Neural-network predictions for known or invented materials.

[ML-r2SCAN] Pd5Bi3 (150) surface in Cmcm: vacuum work function = 4.3 eV
[ML-r2SCAN+rVV10] Na6Sc2Al5Cu3P10 in P2: estimated electronic band gap = 0.6 eV